Properties predicted by machine learning for possibly hypothetical materials (not simulated directly).

Calculations on tetragonal CuSiH6S3O15 (space group I-4m2, No. 119) with ML-r2SCAN+U yield a distance to the next valence band of its spin of 0.394 eV.
With ML-r²SCAN, we obtain for monoclinic Ra2CuSi2O7 (space group C2/c, No. 15) a distance to the next valence band of its spin of 0.052 eV.
Calculations on tetragonal ScMoSbO6 (space group P42nm, No. 102) with ML-r²SCAN yield a distance to the next valence band of its spin of 0.002 eV.
Calculations on monoclinic HfMn(MoO4)2 (space group C2/m, No. 12) with ML-r²SCAN yield a distance to the next valence band of its spin of 0.325 eV.
Calculations on trigonal La6MnSn2S14 (space group P3, No. 143) with ML-r²SCAN yield a distance to the next valence band of its spin of 0.007 eV.
With ML-r2SCAN+U+rVV10, we obtain for orthorhombic Rb2MoBr5I (space group Fmm2, No. 42) a distance to the next valence band of its spin of 0.018 eV.
With ML-r2SCAN+rVV10, we obtain for rhombohedral CrSnO3 (space group R-3, No. 148) a distance to the next valence band of its spin of 0.429 eV.
With ML-r2SCAN+U, we obtain for tetragonal Bi2MnO4 (space group P4/ncc, No. 130) a distance to the next valence band of its spin of 0.002 eV.